Predictions of a model fitted to DFT for real and hypothetical materials (not simulated directly)

With ML-r2SCAN+rVV10, we obtain for AlCsIn8S6Te6 [P-6m2] a shear modulus μ of 10.7 GPa.
With ML-r2SCAN meta-GGA, we obtain for non-crystalline (Bi2O3)0.196(TeO2)0.378(La2O3)0.155(TiO2)0.27 (remark: a learned potential made the glass) a static dielectric constant of 22.3.
With ML-r2SCAN+U, we obtain for CrGaO6Ta [P4_2nm] (at 300 K) a kL (no isotope scattering) of 5.8 W/m-K.
With ML-HSE06 hybrid DFT, we obtain for Sb on Fr's site in Fr2KSb [Pmn21] (remark: further charges may be stable) a donor level (0/1+) above Ev of 0.30 eV.
Calculations on the interface between ScSi and ZnSe (110) with ML-r2SCAN meta-GGA yield a γ_int of -0.88 J/m².
Calculations on the interface between YPd3 and α-Ga2O3 (11-20) with ML-r2SCAN with HSE06 band edges (remark: this method failed a lab check) yield an electron injection barrier of 0.61 eV.
With ML-r2SCAN+U, we obtain for NbO12Sr4Ti3 [Fmmm] a formation energy from the elements of -3.40 eV atom⁻¹.
Calculations on AlCu3GeIn6Te13 [R3] with ML-GW (G0W0@r2SCAN) yield an estimated electronic band gap of 1.25 eV.
Calculations on the (10-17) surface of CaLaSe2 [R-3m] with ML-r2SCAN+rVV10 yield a WF of 2.54 eV.
With ML-r2SCAN meta-GGA, we obtain for Re3B on c-BN(110) a γ_int of 4.50 J/m².
Calculations on crystalline IrNb on amorphous HfO2 with ML-r2SCAN meta-GGA (remark: a learned potential made the glass) yield an unrelaxed work of adhesion of 3.78 J/m².
Calculations on Sr6PtTi5O18 [P-3] with ML-r2SCAN and HSE06 yield an ion-clamped dielectric constant of 5.15.
With ML-r2SCAN+rVV10 with HSE06 band edges, we obtain for the cubic VN (100)/monoclinic La2Si2O7 (100) interface (remark: this method failed a lab check) an electron injection barrier of 3.39 eV.
Calculations on B2W3Y [P6/mmm] with ML-r2SCAN meta-GGA yield a ρ(300 K) of 34.1 uOhm cm.
With ML-r2SCAN meta-GGA, we obtain for the (0001) facet of AlFe3Te2 [P6_3/mmc] a WF of 4.45 eV.
Calculations on amorphous N49Al26Zr25 oxide with ML-r2SCAN with HSE06's shift (remark: a learned potential made the glass; this method failed a lab check) yield an estimated Tauc gap of 4.44 eV.
With ML-r2SCAN+rVV10, we obtain for non-crystalline B89H11 (at.%, density 2.564 g/cm³) (remark: a learned potential made the glass) a modulus of elasticity of 434 GPa.
Calculations on non-crystalline Ge21Se30S49 with ML-r2SCAN+rVV10 (remark: a learned potential made the glass) yield a ρ of 3.09 g/cm3.
With ML-r2SCAN+rVV10, we obtain for bilayer MoO3 (remark: this method failed a lab check) a work of adhesion (Wad) of 0.381 J/m².
Calculations on Ir4As2O9 [Pbam] with ML-r2SCAN meta-GGA (remark: without LO-TO splitting) yield a highest phonon wavenumber at q = 0 (without LO–TO splitting) of 823 cm⁻¹.
With ML-r2SCAN, quasi-harmonic to first order, we obtain for GaLaO2 [P6_3/mmc] a mean linear thermal expansion coefficient at 300 K from r2SCAN of 9.7 ppm/°C.
With ML-r2SCAN meta-GGA, we obtain for Co3LaSn2 [P6_3/mmc] a bare plasma frequency ωpl of 2.90 eV.
With ML-r2SCAN meta-GGA, we obtain for the interface between WB2 and In2AsP (110) a γ_int of 1.73 J/m².
With ML-r2SCAN meta-GGA, we obtain for Al2N7Zr5 [P3m1] an estimated electronic band gap of 0.00 eV.